Estimated by a model fitted to DFT

bixbyite In2O3 [Ia-3], first-neighbour pair formed by F at a site normally held by O and Nb substituting for In / ML-HSE06 / binding energy (attraction positive) for F_O(+1) + Nb_In(+2) → F_O–Nb_In(+3): -0.78 eV
periclase (MgO), nearest-neighbor pair of a Co_i interstitial and a Sb atom occupying a Mg site / surrogate HSE06 / binding energy of the pair in charge state +3: -0.64 eV
4H-SiC, Mg occupying one C site next to an interstitial O atom / estimated HSE06 / fixed-charge binding energy for Mg_C(-2) + O_i(0) → Mg_C–O_i(-2): 0.86 eV
2H-MoS2 [P63/mmc], nitrogen in place of one sulfur atom paired with scandium in place of one molybdenum atom / ML-predicted HSE06 / binding energy for all-neutral constituents: 0.59 eV
HfZrO4 [Pc], P substituting for Zr and one O atom in an interstitial position side by side, an ordered alloy / ML-estimated HSE06 / reaction energy gain for P_Zr(-1) + O_i(-2) → P_Zr–O_i(-3): 0.66 eV
diamond (C), 1NN complex of substitutional Te on the C site with the N_C substitutional defect / ML-HSE06 / pair binding energy for a Fermi level at mid-gap: 2.12 eV
monoclinic HfO2, N_i defect directly beside the Fe_Hf substitutional defect / ML-estimated HSE06 / binding energy of the -5 complex: -1.03 eV
wurtzite GaN [P63mc], La_Ga substitutional defect and Cl at a site normally held by N on neighbouring sites / ML-HSE06 / association energy for Cl_N(0) + La_Ga(0) → Cl_N–La_Ga(0): 0.28 eV